Estimates from a network trained on simulations:

Task: estimate the ML-r2SCAN+rVV10 with HSE06 band edges result for Rh(111) on HfGeO4(001) (scheelite structure).
Answer: n-type Schottky barrier 2.33 eV

Task: estimate the ML-r2SCAN with hybrid band edges result for amorphous Si₀.₇Ta₀.₃O₂.₁₅ in contact with Si (remark: a learned potential made the glass; this method failed a lab check).
Answer: CBO (Si₀.₇Ta₀.₃O₂.₁₅ − Si) 1.54 eV

Q: What does ML-r2SCAN+U give for triclinic Ca₂CuTeO₆ (P1̄, triclinic)?
A: The shear modulus is 54 GPa.

Q: What does ML-r2SCAN give for the amorphous SiO₂–CrPb interface (remark: a learned potential made the glass; this method failed a lab check)?
A: The EWF is 4.10 eV.

Q: What does an ML model of a learned potential give for aluminum tantalum strontium oxide glass (Ta/(Al+Ta+Sr) = 0.27, Sr/(Al+Ta+Sr) = 0.11)?
A: The mass density ρ_m is 4.80 g/cm³.

Q: What does ML-r2SCAN give for a dilute La impurity in cubic aluminum (Al) (Fm3̄m, cubic)?
A: The heat of solution ΔH_sol from the pure element is 0.45 eV.

Q: What does ML-r2SCAN give for the amorphous ZrO₂–crystalline CuRh interface, with 7 O/nm² at the interface (remark: a learned potential made the glass; this method failed a lab check)?
A: The EWF is 5.85 eV.

Q: What does ML-r2SCAN give for a (331)-oriented surface of monoclinic Ti₆Ru₆OsAl (C2/m, monoclinic)?
A: The electron work function is 4.09 eV.

Task: estimate the ML-r2SCAN result for a neutral arsenic vacancy defect in monoclinic iridium diarsenide (IrAs₂) (P2₁/c, monoclinic) (As-rich conditions).
Answer: formation energy E_f 3.75 eV

Task: estimate the ML-r2SCAN+rVV10 result for trigonal Ca₇SnTe₈ (P3m1, trigonal).
Answer: shear modulus 23.9 GPa

Task: estimate the ML-r2SCAN result for a (121)-oriented surface of orthorhombic Sr₆Au₅Sn (Immm, orthorhombic).
Answer: hydrogen adsorption energy calculated with the r²SCAN functional -0.38 eV

Q: What does ML-r2SCAN give for ReAlGe (I4mm)?
A: The hole mass is 0.37 mₑ.

Q: What does ML-HSE06 + spin-orbit coupling give for the Al₀.₄₃₇₅In₀.₅₆₂₅P/ZnTe₀.₅S₀.₅ interface, pseudomorphic on Ge(110) (remark: this method failed a lab check)?
A: The CBO (ZnS₀.₅Te₀.₅ − In₀.₅₆₂₅Al₀.₄₃₇₅P) is 0.28 eV.

Q: What does an ML model of a dielectric-dependent hybrid + spin-orbit coupling give for the β-Ga₂O₃/β-Ga₀.₇₅Al₁.₂₅O₃ interface, pseudomorphic on β-Al₁.₂₅Ga₀.₇₅O₃(001) (remark: this method failed a lab check)?
A: The CBO (β-Al₁.₂₅Ga₀.₇₅O₃ − β-Ga₂O₃) is 1.24 eV.

Q: What does ML-r2SCAN give for GaYON glass (29.5 at.% Ga, 13.9 at.% Y, 39.6 at.% O and 17 at.% N) (remark: a learned potential made the glass)?
A: The estimated bandgap energy with band tails included is 2.71 eV.

Q: What does an ML model of a dielectric-dependent hybrid + spin-orbit coupling give for the KNb₀.₅Ta₀.₅O₃/Sr₀.₅Ba₀.₅GeO₃ interface, pseudomorphic on SrTiO₃(001) (remark: this method failed a lab check)?
A: The CBO (Ba₀.₅Sr₀.₅GeO₃ − KTa₀.₅Nb₀.₅O₃) is -1.43 eV.

Q: What does ML-r2SCAN on a learned potential's paths give for vacancy-mediated nitrogen self-diffusion in triclinic C₂₀H₁₂AgN₃O₃ (P1̄, triclinic) (ion charge: 2, path: the easiest)?
A: The migration barrier is 1.19 eV.

Task: estimate the ML-HSE06 result for orthorhombic NaAgSn₂Cl₆ (Cmce, orthorhombic).
Answer: estimated band-gap energy 3.75 eV

Task: estimate the ML-r2SCAN+rVV10 result for tetragonal Cs₄SnSe₄ (P4̄2₁c, tetragonal).
Answer: estimated band-gap energy 2.40 eV

Task: estimate the ML-r2SCAN with hybrid band edges result for amorphous Be₀.₇In₀.₃O₁.₁₅ in contact with GaN (remark: a learned potential made the glass; this method failed a lab check).
Answer: CBO (Be₀.₇In₀.₃O₁.₁₅ − GaN) 0.17 eV

Q: What does ML-r2SCAN give for orthorhombic Sr₂MgMn₂Au₂O₁₀ (Pmmm, orthorhombic)?
A: The estimated band-gap energy is 0.77 eV.

Task: estimate the ML-r2SCAN with HSE06 band edges result for VP/4H-SiC (0001̄) (remark: this method failed a lab check).
Answer: n-type Schottky barrier 0.94 eV

Q: What does ML-HSE06 give for a (011)-oriented surface of orthorhombic lithium tetraiodoaluminate (LiAlI₄) (Pnma, orthorhombic) (from the bulk band edges)?
A: The valence band maximum below the vacuum level is 7.05 eV.

Q: What does ML-r2SCAN give for Ag and Ca on each other's sites in Ca2AgF6 (P-1) (charge: 0)?
A: The formation energy of a close antisite pair is 0.93 eV.

Q: What does ML-r2SCAN+U+rVV10 give for a (111̄)-oriented surface of triclinic V₃O₂(O₂) (P1̄, triclinic)?
A: The valence band maximum below the vacuum level is 3.96 eV.

Q: What does ML-HSE06 + spin-orbit coupling give for the Ge/AlP₀.₁₂₅As₀.₈₇₅ interface, pseudomorphic on InAs₀.₁₂₅P₀.₈₇₅(001) (remark: this method failed a lab check)?
A: The VBO (Ge − AlAs₀.₈₇₅P₀.₁₂₅) is 1.13 eV.

Q: What does ML-r2SCAN give for rhombohedral NdSmAl₂O₆ (R32, rhombohedral)?
A: The formation energy per atom is -3.60 eV atom⁻¹.

Q: What does ML-r2SCAN+rVV10 with HSE06 band edges give for MoTe₂ monolayer supported on Ni (100) (remark: this method failed a lab check)?
A: The n-type Schottky barrier is 0.71 eV.

Q: What does ML-r2SCAN give for Fe6Ga2Ge (P-62m)?
A: The ω_p is 4.44 eV.

Q: What does ML-r2SCAN give for WIr/O-terminated diamond (110)?
A: The interface energy E_int is 0.39 J/m^2.

Task: estimate the ML-r2SCAN result for cubic Sr₆Sn₂NS (Fm3̄m, cubic).
Answer: resistivity ρ at 300 K 81 μΩ cm

Task: estimate the ML-r2SCAN result for triclinic Ca₆Zr₃Cr₂O₁₅ (P1̄, triclinic).
Answer: isotropic average of the lattice thermal conductivity tensor at 300 K without isotopic disorder (phonon Boltzmann equation, r2SCAN meta-GGA) 4.3 W m-1 K-1